# Properties predicted by machine learning

Crystal & Functional & Result \\
\hline
film of ZnSb(100) (Pbca) on Ga2AsP(100) (P-4m2) [zincblende (110)] & ML-r²SCAN+rVV10 with HSE06 band edges & hole barrier from ZnSb into Ga2AsP 0.46 eV \\
film of Al2O3(0001) (R-3c) on C(100) (Fd-3m), lattice match 4 & ML-r²SCAN+rVV10 with HSE06 band edges & hole barrier from Al2O3 into C -1.70 eV \\
film of Ag2BaSnSe4(001) (I222) on MoTe2(0001) (P63/mmc) & ML-r²SCAN+rVV10 with HSE06 band edges & hole barrier from Ag2BaSnSe4 into MoTe2 0.43 eV \\
P-4m2 Si3Ge(112) [diamond structure (110)] on F-43m SiGe(110), fit 2 & ML-r²SCAN+rVV10 with HSE06 band edges & hole barrier from Si3Ge into SiGe -0.19 eV \\
film of Ba3In2O6(001) (I4/mmm) on In4Se3(010) (Pnnm) & ML-r²SCAN+rVV10 with HSE06 band edges & hole barrier from Ba3In2O6 into In4Se3 -1.91 eV \\
film of WSe2(0001) (P63/mmc) on ZnS(110) (F-43m) & ML-r²SCAN+rVV10 with HSE06 band edges & hole barrier from WSe2 into ZnS 1.67 eV \\
film of Sb2Se3(100) (Pnma) on BaNiO3(10-10) (P63/mmc) & ML-r²SCAN+rVV10 with HSE06 band edges & hole barrier from Sb2Se3 into BaNiO3 0.69 eV \\
film of BaO(100) (Fm-3m) on SiC(110) (F-43m) & ML-r²SCAN+rVV10 with HSE06 band edges & hole barrier from BaO into SiC -0.20 eV \\
film of Se(10-10) (P3121) on LaAlO3(100) (Pm-3m) & ML-r²SCAN+rVV10 with HSE06 band edges & hole barrier from Se into LaAlO3 1.59 eV \\
film of FeAs2(010) (Pnnm) on Al2O3(11-23) (R-3c), lattice match 2 & ML-r²SCAN+rVV10 with HSE06 band edges & hole barrier from FeAs2 into Al2O3 1.99 eV \\
film of YCuS2(100) (Pnma) on MgTe(10-10) (P63mc) & ML-r²SCAN+rVV10 with HSE06 band edges & hole barrier from YCuS2 into MgTe -0.31 eV \\
film of CsN3(112) (I4/mcm) on CaSO4(001) (Cmcm), lattice match 2 & ML-r²SCAN+rVV10 with HSE06 band edges & hole barrier from CsN3 into CaSO4 1.95 eV \\
film of Bi4Ge3O12(100) (I-43d) on SiO2(001) (P41212) & ML-r²SCAN+rVV10 with HSE06 band edges & hole barrier from Bi4Ge3O12 into SiO2 1.48 eV \\
film of Ag2BaSnS4(010) (I222) on C(111) (Fd-3m) & ML-r²SCAN+rVV10 with HSE06 band edges & hole barrier from Ag2BaSnS4 into C 1.54 eV \\
P-3m1 HfS2(0001) on P-3m1 SrMg2N2(0001) & ML-r²SCAN+rVV10 with HSE06 band edges & hole barrier from HfS2 into SrMg2N2 -1.04 eV \\
film of BaSe(100) (Fm-3m) on MgTe2(100) (Pa-3) & ML-r²SCAN+rVV10 with HSE06 band edges & hole barrier from BaSe into MgTe2 -0.06 eV \\
F-43m BeSe(110) on Pnma Sr3SiO(100) & ML-r²SCAN+rVV10 with HSE06 band edges & hole barrier from BeSe into Sr3SiO -2.96 eV \\
film of BaCu2S2(100) (Pnma) on AgGaTe2(101) (I-42d) & ML-r²SCAN+rVV10 with HSE06 band edges & hole barrier from BaCu2S2 into AgGaTe2 -0.02 eV \\
F-43m ZnS(100) on F-43m ZnTe(110) & ML-r²SCAN+rVV10 with HSE06 band edges & hole barrier from ZnS into ZnTe -1.19 eV \\
film of BaTe3(001) (P-421m) on CdTe(110) (F-43m) & ML-r²SCAN+rVV10 with HSE06 band edges & hole barrier from BaTe3 into CdTe -0.64 eV \\
C2/c Y2SiO5(11-1) on I-42d CuInTe2(110) & ML-r²SCAN+rVV10 with HSE06 band edges & hole barrier from Y2SiO5 into CuInTe2 -3.26 eV \\
film of Sr2PdO3(001) (Immm) on ZnTe(110) (F-43m) & ML-r²SCAN+rVV10 with HSE06 band edges & hole barrier from Sr2PdO3 into ZnTe -0.32 eV \\
film of SrCO3(101) (Pnma) on TeO2(110) (P41212) & ML-r²SCAN+rVV10 with HSE06 band edges & hole barrier from SrCO3 into TeO2 -0.58 eV \\
Fd-3m MgAl2O4(110) on F-43m AlP(110) & ML-r²SCAN+rVV10 with HSE06 band edges & hole barrier from MgAl2O4 into AlP -3.19 eV \\